Within ML-r2SCAN+rVV10 with HSE06 band edges, Pnma BaCl2(101) on C2/m Na5NpO6(010) is found to have a VBO (BaCl2 − Na5NpO6) of -1.18 eV.

Within ML-r2SCAN+rVV10 with HSE06 band edges, P-4m2 AlGaAs2(112) [zincblende (110)] on P-3m1 CaMg2Bi2(10-11) is found to have a VBO (AlGaAs2 − CaMg2Bi2) of -1.19 eV.